ML-DFT-r2SCAN gives Zr2TiO6 (space group P42/mnm) (at 300 K) a lattice thermal conductivity without isotope scattering of 4.7 W m⁻¹ K⁻¹.
ML-r2SCAN+rVV10 gives Al2MgTeS6 (space group C2/m, monoclinic) (temperature: 300) a direction-averaged phonon thermal conductivity of the isotopically pure crystal at room temperature from the Boltzmann transport equation with r2SCAN of 4.1 W m⁻¹ K⁻¹.
ML-r2SCAN+rVV10 predicts that SrS2 (space group I4/mcm, tetragonal) (evaluated at temperature T = 300 K) has a lattice thermal conductivity without isotope scattering of 5.0 W m⁻¹ K⁻¹.
ML-DFT-r2SCAN predicts that In2BaO4 (space group P21/c, monoclinic) (evaluated at temperature T = 300 K) has a lattice thermal conductivity without isotope scattering of 1.48 W m⁻¹ K⁻¹.
ML-r2SCAN+rVV10 gives CuLu2KSe4 (space group Cmcm, orthorhombic) (evaluated at temperature T = 300 K) a lattice thermal conductivity without isotope scattering of 2.41 W m⁻¹ K⁻¹.
ML-DFT-r2SCAN predicts that AcYO4 (space group P21/m, monoclinic) (temperature: 300) has a direction-averaged phonon thermal conductivity of the isotopically pure crystal at room temperature from the Boltzmann transport equation with r2SCAN of 6.8 W m⁻¹ K⁻¹.
ML-DFT-r2SCAN gives Nb2SrO6 (space group P-31m, trigonal) a direction-averaged phonon thermal conductivity of the isotopically pure crystal at room temperature from the Boltzmann transport equation with r2SCAN of 3.9 W m⁻¹ K⁻¹.
ML-DFT-r2SCAN predicts that CaF2 (space group P4/mmm, tetragonal) (evaluated at temperature T = 300 K) has a lattice thermal conductivity without isotope scattering of 7.9 W m⁻¹ K⁻¹.
ML-r2SCAN+rVV10 gives Cs3VTe3S (space group Pnma) (temperature: 300) a direction-averaged phonon thermal conductivity of the isotopically pure crystal at room temperature from the Boltzmann transport equation with r2SCAN of 0.261 W m⁻¹ K⁻¹.
ML-DFT-r2SCAN gives Ge4SbPTe4 (space group R3m, rhombohedral) (evaluated at temperature T = 300 K) a lattice thermal conductivity without isotope scattering of 2.36 W m⁻¹ K⁻¹.
ML-r2SCAN+rVV10 gives Ga2SiS5 (space group Aem2, orthorhombic) (evaluated at temperature T = 300 K) a lattice thermal conductivity without isotope scattering of 6.2 W m⁻¹ K⁻¹.
ML-r2SCAN+U gives NaNi2WO6 (space group P1) (at 300 K) a lattice thermal conductivity without isotope scattering of 4.2 W m⁻¹ K⁻¹.
ML-DFT-r2SCAN gives TeO3 (space group P21/c) (at 300 K) a lattice thermal conductivity without isotope scattering of 33 W m⁻¹ K⁻¹.
ML-r2SCAN+rVV10 predicts that Ag2RhV2S6 (space group P-1) (at 300 K) has a lattice thermal conductivity without isotope scattering of 1.83 W m⁻¹ K⁻¹.
ML-r2SCAN+U predicts that Ni2O3 (space group P2/m, monoclinic) (evaluated at temperature T = 300 K) has a lattice thermal conductivity without isotope scattering of 25.1 W m⁻¹ K⁻¹.
ML-r2SCAN+U gives VGaAsO6 (space group P42nm, tetragonal) (evaluated at temperature T = 300 K) a lattice thermal conductivity without isotope scattering of 16.8 W m⁻¹ K⁻¹.
ML-DFT-r2SCAN predicts that CdCN2 (space group R-3m, rhombohedral) has a direction-averaged phonon thermal conductivity of the isotopically pure crystal at room temperature from the Boltzmann transport equation with r2SCAN of 7.0 W m⁻¹ K⁻¹.
ML-DFT-r2SCAN gives PtCs2TeO6 (space group Pcca, orthorhombic) (temperature: 300) a direction-averaged phonon thermal conductivity of the isotopically pure crystal at room temperature from the Boltzmann transport equation with r2SCAN of 4.1 W m⁻¹ K⁻¹.
ML-r2SCAN+rVV10 gives InMgCsS3 (space group Cmcm, orthorhombic) (evaluated at temperature T = 300 K) a lattice thermal conductivity without isotope scattering of 1.65 W m⁻¹ K⁻¹.
ML-DFT-r2SCAN gives Ni2TeO5 (space group C2/c) (temperature: 300) a direction-averaged phonon thermal conductivity of the isotopically pure crystal at room temperature from the Boltzmann transport equation with r2SCAN of 9.0 W m⁻¹ K⁻¹.
ML-DFT-r2SCAN predicts that PuNa2F6 (space group Immm, orthorhombic) (evaluated at temperature T = 300 K) has a lattice thermal conductivity without isotope scattering of 1.84 W m⁻¹ K⁻¹.
ML-r2SCAN+rVV10 gives MgIn2Te4 (space group I-4) (at 300 K) a lattice thermal conductivity without isotope scattering of 3.09 W m⁻¹ K⁻¹.
ML-r2SCAN+rVV10 predicts that Fr2MgGeTe4 (space group Fddd) has a direction-averaged phonon thermal conductivity of the isotopically pure crystal at room temperature from the Boltzmann transport equation with r2SCAN of 0.34 W m⁻¹ K⁻¹.
ML-DFT-r2SCAN gives ZrGa2F6 (space group P-3m1, trigonal) (evaluated at temperature T = 300 K) a lattice thermal conductivity without isotope scattering of 1.06 W m⁻¹ K⁻¹.